Neural-network predictions for real and hypothetical materials (not calculations)

crystal; space group; system; theory; remark; result
Ba4Pd3Si; No. 25; -; ML-r2SCAN; -; estimated E_gap 0.00 eV
Ca2SrFe2TiO8; P4/mmm; (101) surface; ML-r2SCAN+U; -; ionization potential 4.86 eV
N6S5; C2/c; -; ML-r2SCAN; -; B_0 9.3 GPa
Mo(110)/rhombohedral MoB2-type MoB2(01−12) interface; -; -; ML-r2SCAN+rVV10; this method failed a lab check; interface separation energy 4.48 J/m^2
AlTaO4; No. 13; temperature: 300; ML-r2SCAN; -; directionally averaged lattice thermal conductivity κ_l at 300 K for a monoisotopic composition (Peierls–Boltzmann equation, r2SCAN) 11.7 W/(m K)
AlP3; No. 166; -; ML-r2SCAN; -; formation energy -0.20 eV per atom
amorphous Nb12Sb5Te80Si3; -; -; ML-r2SCAN with HSE06's shift; "a learned potential made the glass; this method failed a lab check"; estimated Tauc bandgap E_g 0.69 eV
ordered TlAgMg0.5Zn1.5Sb2Se6; No. 1; -; ML-r2SCAN; -; directionally averaged lattice thermal conductivity κ_l at 300 K for a monoisotopic composition (Peierls–Boltzmann equation, r2SCAN) 0.35 W/(m K)
Na3Cu2O4; No. 14; -; ML-r2SCAN0; -; ε(0) 7.9
Ho2B4O9; P-1; -; ML-r2SCAN and HSE06; -; ε(0) 10.2
non-crystalline Al0.52Hf0.48O0.713N0.685; -; -; ML-r2SCAN; a learned potential made the glass; ε(0) 16.5
non-crystalline In57Ge7Si36; -; -; ML-r2SCAN+rVV10; a learned potential made the glass; formation energy 0.12 eV per atom
Mg3MoN4; No. 31; -; ML-r2SCAN; -; ε(0) 9.5
non-crystalline (Ta2O5)0.52(B2O3)0.48; -; -; ML-r2SCAN+rVV10; a learned potential made the glass; E 69 GPa
AlAs1−xPx (x = 0.75)/InxAl1−xAs (x = 0.5) heterostructure on a (001) Si0.6875Ge0.3125 substrate; -; -; ML-HSE06 + SOC; this method failed a lab check; valence band offset of AlAs0.25P0.75 with respect to In0.5Al0.5As -0.87 eV
Ag(111)/trigonal boria-type B2O3(01−11) interface; -; -; ML-r2SCAN+rVV10 with HSE06 band edges; -; electron Schottky barrier 2.96 eV
non-crystalline (In2O3)0.632(Ga2O3)0.123(HfO2)0.246; -; -; ML-r2SCAN+rVV10; a learned potential made the glass; density 7.09 g/cm^3
NiCoTeO6; No. 1; -; ML-r2SCAN; without LO-TO splitting; highest phonon wavenumber at q = 0 (without LO–TO splitting) 714 cm^-1
ZnInAsSe; No. 29; -; ML-r2SCAN and r2SCAN+rVV10; -; electronic dielectric constant 8.8
tetragonal Ti3Ge(110)/pyrochlore Gd2Sn2O7(110) Schottky contact; -; -; ML-r2SCAN+rVV10 with HSE06 band edges; "this method failed a lab check; 4f levels left out"; electron Schottky barrier 0.84 eV
Li3InSbP; No. 122; -; ML-LAK; -; formation energy -0.59 eV per atom
Pt(001)/rock salt-type KCl(110) interface; -; -; ML-r2SCAN+rVV10; this method failed a lab check; interface separation energy 0.64 J/m^2
PbAs2O6(001) slab; No. 11; -; ML-r2SCAN+U; -; ionization potential 6.06 eV
amorphous Si64Ir24Ta12 oxynitride with 35% N; -; -; ML-r2SCAN with HSE06's shift; "a learned potential made the glass; this method failed a lab check"; estimated Tauc bandgap E_g 3.62 eV
amorphous Al74Si21Sc5 oxynitride with 49% N; -; -; ML-r2SCAN+rVV10; a learned potential made the glass; E 190 GPa
Co3AuN(110) slab; No. 221; -; ML-RPBE; -; DFT-RPBE adsorption energy E_ads of C 2.04 eV
film of cubic Fe(110) on orthorhombic Si2N2O(110); -; -; ML-r2SCAN+rVV10; this method failed a lab check; work of separation per unit area 2.33 J/m^2
WMnS4; No. 51; temperature: 300; ML-r2SCAN+rVV10; -; directionally averaged lattice thermal conductivity κ_l at 300 K for a monoisotopic composition (Peierls–Boltzmann equation, r2SCAN) 43 W/(m K)
Hg2SnS4(001) slab; No. 121; from the bulk band edges; ML-r2SCAN+rVV10; -; ionization potential 6.03 eV
AgAlSe2; Pna21; neutral Al vacancy, Al-rich; ML-r2SCAN; -; defect formation enthalpy ΔH_f 4.90 eV
Nb(110)/O-terminated delafossite-type PtCoO2(0001) interface; -; -; ML-r2SCAN+rVV10; this method failed a lab check; interface separation energy 5.11 J/m^2
In0.5Al0.1875Ga0.3125As/In0.4375Al0.5Ga0.0625As heterostructure on a (001) InP substrate; -; -; ML-HSE06 + SOC; this method failed a lab check; conduction band offset of In0.4375Al0.5Ga0.0625As with respect to In0.5Al0.1875Ga0.3125As 0.33 eV